Surrogate-model predictions

Formula, Method, Separation work [J/m²]
Ba2ZnAs2(010) (Ibam)/Ag2O(110) (Pn-3m) interface, estimated r²SCAN+rVV10, 1.73
Im-3m Fe(110) on Fm-3m Th(111), estimated r²SCAN+rVV10, 3.81
Pd(100) (Fm-3m)/NiSi2(111) (Fm-3m) interface, estimated r²SCAN+rVV10, 4.13
P42/mnm CrO2(101) on Pnma PtSi(011), estimated r²SCAN+rVV10, 2.44